All values below are estimates from a machine-learned model of what the named method would give, not calculations or measurements. Some random noise has been added.

Using ML-predicted HSE06 hybrid DFT, we find that the association energy (neutral defects, energy released on pairing) for the (Nb_Ge + Sb_Ge) complex in zinc blende SiGe (ordered alloy structure) is 0.61 eV.
With ML-predicted HSE06 hybrid DFT, the interstitial detachment energy (cost of moving the added interstitial far from the cluster, all species neutral) for the dopant-decorated vacancy P2V in silicon with a single titanium interstitial attached is about 2.9 eV.
The ML-predicted HSE06 hybrid DFT number for the neutral-interstitial binding energy of Si-I containing oxygen at an interstitial site attached to a complex of one vacancy and two Ge on adjoining lattice sites is 2.6 eV.
When the Cd_Si-N_Ge associate in zinc-blende Si0.5Ge0.5 (an ordered alloy) is treated with ML-predicted HSE06 hybrid DFT, the E_b (neutral pair from neutral constituents, positive = bound) is 2.5 eV.
In the case of a Se substitutional on Ge next to Zr at an interstitial site (Se_{Ge}–Zr_{i}) in zinc-blende Si0.5Ge0.5 (F-43m, an ordered alloy), the pairing energy for neutral defects (energy cost of separating the pair) from ML-predicted HSE06 hybrid DFT is about 1.14 eV.
Question: For As on Si's site next to interstitial F in zinc-blende SiGe (F-43m, an ordered alloy), what is the complex binding energy (neutral pair from neutral constituents, positive means attraction) in ML-predicted HSE06 hybrid DFT? Answer: 1.69 eV.
Note on N on Si's site next to Zr on Si's site in zinc-blende SiGe (F-43m, an ordered alloy): binding energy Eb (positive if bound) for neutral defects with ML-predicted HSE06 hybrid DFT is 0.6 eV.
The predicted vacancy-dopant cluster binding energy (amount by which the neutral cluster lies below all its isolated neutral parts) for a vacancy with three Ga on neighbouring lattice sites in diamond-cubic germanium (Fd-3m), using ML-predicted HSE06 hybrid DFT, is 1.5 eV.
With ML-predicted HSE06 hybrid DFT, the association energy (neutral pair from neutral constituents, energy released on pairing) for the V_Ge–Bi_Si pair in zinc blende SiGe (F-43m, compositionally ordered alloy) is 2.19 eV.
Within the ML-predicted HSE06 hybrid DFT approximation, the attachment energy (one extra neutral interstitial joining a neutral cluster, positive if bound) for the Se3V complex in diamond-cubic Ge with an extra fluorine atom between lattice sites attached takes the value about 1.8 eV.
Next is a Ru interstitial defect paired with substitutional Pd in silicon-I, where ML-predicted HSE06 hybrid DFT puts the binding energy E_b for neutral pair from neutral constituents (energy released on pairing) at 2.04 eV.
